Estimated by a model fitted to DFT

{"formula": "Fm-3m Co2FeAl(110) on P4/nmm SnO(001)", "xc": "estimated r2SCAN+rVV10", "remark": "this method failed a lab check: work of separation", "interface separation energy [J m⁻²]": 1.77}
{"formula": "Re (10-11)/BaS3 (101)", "xc": "estimated r2SCAN+rVV10", "remark": "this method failed a lab check: work of separation", "interface separation energy [J m⁻²]": 2.69}
{"formula": "V3Ge (100)/AuSn (10-11)", "xc": "estimated r2SCAN+rVV10", "interface separation energy [J m⁻²]": 2.69}
{"formula": "hexagonal C (0001)/GaSe (0001) (P63/mmc)", "xc": "estimated r2SCAN+rVV10", "remark": "this method failed a lab check: work of separation", "interface separation energy [J m⁻²]": 0.3}
{"formula": "Sc2O2S (0001)/Ba2ZnN2 (001)", "xc": "estimated r2SCAN+rVV10", "interface separation energy [J m⁻²]": 0.69}
{"formula": "α-W (111)/RuB2 (100)", "xc": "estimated r2SCAN+rVV10", "interface separation energy [J m⁻²]": 4.87}
{"formula": "TiSi2 (001) (Cmcm)/LaLuO3 (100)", "xc": "estimated r2SCAN+rVV10", "remark": "this method failed a lab check: work of separation", "interface separation energy [J m⁻²]": 1.65}
{"formula": "PtGe (101)/Sr4As2O (101)", "xc": "estimated r2SCAN+rVV10", "remark": "this method failed a lab check: work of separation", "interface separation energy [J m⁻²]": 1.49}
{"formula": "Zr (0001)/Ru2B3 (10-12)", "xc": "estimated r2SCAN+rVV10", "interface separation energy [J m⁻²]": 5.22}
{"formula": "Ru (0001) on a rutile-structured IrO2 (110) substrate", "xc": "estimated r2SCAN+rVV10", "remark": "this method has passed no lab check, and failed one on pairs that react", "work of interfacial separation per unit area [J m⁻²]": 2.99}
{"formula": "YNi2 (110)/Pt3Ge2 (100)", "xc": "estimated r2SCAN+rVV10", "interface separation energy [J m⁻²]": 3.91}
{"formula": "Fm-3m ScAs(100) on P63/mcm Zr5Al3C(10-10)", "xc": "estimated r2SCAN+rVV10", "interface separation energy [J m⁻²]": 2.02}
{"formula": "LaMg3 (111)/TaC (100)", "xc": "estimated r2SCAN+rVV10", "interface separation energy [J m⁻²]": 2}
{"formula": "Ni(111) on Bi2O3(010) (bismite structure)", "xc": "estimated r2SCAN+rVV10", "remark": "this method failed a lab check: a work of adhesion's change between two substrates", "work of interfacial separation per unit area [J m⁻²]": 1.26}
{"formula": "Na(110) on WO3(010) (monoclinic tungsten trioxide structure)", "xc": "estimated r2SCAN+rVV10", "remark": "this method failed a lab check: a work of adhesion's change between two substrates", "work of interfacial separation per unit area [J m⁻²]": 1.69}
{"formula": "Mg3Sb2 (0001)/TiO2 (112) (I41/amd)", "xc": "estimated r2SCAN+rVV10", "interface separation energy [J m⁻²]": 0.95}
{"formula": "hexagonal Co (10-10)/Ag3Sn (100)", "xc": "estimated r2SCAN+rVV10", "interface separation energy [J m⁻²]": 2.67}
{"formula": "P63/mmc Ti3Al(10-10) on I4/mmm In(110)", "xc": "estimated r2SCAN+rVV10", "interface separation energy [J m⁻²]": 2.68}
{"formula": "TaNi2 (112)/AgInTe2 (001)", "xc": "estimated r2SCAN+rVV10", "remark": "this method failed a lab check: work of separation", "interface separation energy [J m⁻²]": 2.91}
{"formula": "Pnma YScO3(001) on R-3m SrCN2(01-12)", "xc": "estimated r2SCAN+rVV10", "interface separation energy [J m⁻²]": 1.42}
{"formula": "ScNbO4 (110)/Ar (100)", "xc": "estimated r2SCAN+rVV10", "interface separation energy [J m⁻²]": 0.16}
{"formula": "Nb2GaC (0001)/Cr3C2 (001)", "xc": "estimated r2SCAN+rVV10", "interface separation energy [J m⁻²]": 5.04}
{"formula": "TmAu (111)/HoTe (100)", "xc": "estimated r2SCAN+rVV10", "interface separation energy [J m⁻²]": 1.54}
{"formula": "Pd3S (001)/Y2BiO2 (103)", "xc": "estimated r2SCAN+rVV10", "interface separation energy [J m⁻²]": 1.6}
{"formula": "Pm-3m PdCu3(100) on Im-3m Nb(110)", "xc": "estimated r2SCAN+rVV10", "interface separation energy [J m⁻²]": 4.02}
{"formula": "GaSb (111)A/Ca2PI (0001)", "xc": "estimated r2SCAN+rVV10", "interface separation energy [J m⁻²]": 0.51}
{"formula": "I4/mcm Ta2Si(101) on Fm-3m TiN(100)", "xc": "estimated r2SCAN+rVV10", "interface separation energy [J m⁻²]": 2.84}
{"formula": "Ti(0001) on TiC(110) (rock salt structure)", "xc": "estimated r2SCAN+rVV10", "remark": "this method has passed no lab check, and failed one on pairs that react", "work of interfacial separation per unit area [J m⁻²]": 5.69}
{"formula": "Pt (111)/LiI (100)", "xc": "estimated r2SCAN+rVV10", "remark": "this method failed a lab check: work of separation", "interface separation energy [J m⁻²]": 0.89}
{"formula": "PtCoO2 (01-12)/LaRh (111)", "xc": "estimated r2SCAN+rVV10", "interface separation energy [J m⁻²]": 2.65}
{"formula": "P4/mbm Nb3B2(100) on Fm-3m Cu(110)", "xc": "estimated r2SCAN+rVV10", "interface separation energy [J m⁻²]": 3.55}
{"formula": "CuAu (001)/BaNb7O9 (001)", "xc": "estimated r2SCAN+rVV10", "interface separation energy [J m⁻²]": 1.83}